Compound	Symmetry	Theory	Remark	Result
Zn(0001)–1L InSe interface	-	ML-r²SCAN+rVV10 with HSE06 band edges	this method failed a lab check	electron barrier height 0.2 eV
RbAgBrCl	Cmcm	ML-r²SCAN+rVV10	-	me* 0.4 m0
Ac2TeSe	P63/mmc	ML-r²SCAN+rVV10	-	incompressibility 60 GPa
Pt4Ir6Pr3Ca2	P63/m	ML-DFT (r2SCAN)	-	modulus of rigidity 56 GPa